These calculated values have been blurred a little, so none is exact

diamond cubic Si in Fd-3m, B on Si's site next to B on Si's site / approximate HSE06 / binding energy (positive if they attract) (B_Si(-1) + B_Si(-1) + 2 h⁺ → B_Si–B_Si(0)): -0.59 eV
wurtzite GaN in P63mc, B at a site normally held by Ga paired with F at a site normally held by N at nearest-neighbour distance / approximate HSE06 / transition level above valence band (+2/0): 2.76 eV
Hf0.5Zr0.5O2 in hafnia's polar orthorhombic form, with Hf and Zr in alternate (001) planes, nearest-neighbor pair of a V_O vacancy and substitutional Al on the Hf sublattice / approximate HSE06 / transition level above valence band (-1/-3): 5.21 eV
α-quartz SiO2, Mg_Si-Sn_Si pair / approximate HSE06 / ε(-1/-2) above the valence band maximum: 4.01 eV